# Values estimated by a neural network for known or invented materials (not first-principles results)

Calculations on tetragonal Cs2Ga2Ag2MoSe8 (#121) with ML-r²SCAN+rVV10 (remark: without LO-TO splitting) yield a highest optical phonon frequency at Γ of 314 cm^-1. Calculations on a Cr_Mg center in orthorhombic MgZn2O3 (#44) (optimal growth conditions for forming the defect) with ML-r²SCAN with HSE06 band edges (remark: further charges may be stable) yield a midgap formation energy of -0.01 eV. Calculations on (Lu2O3)0.342(HfO2)0.336(PbO)0.322 glass with ML-r²SCAN+rVV10 (remark: a learned potential made the glass) yield a mass density ρm of 9.08 g cm⁻³. Calculations on orthorhombic Y2ZnS4 (#62) with ML-HSEsol (remark: without LO-TO splitting) yield a highest optical phonon frequency at Γ of 378 cm^-1.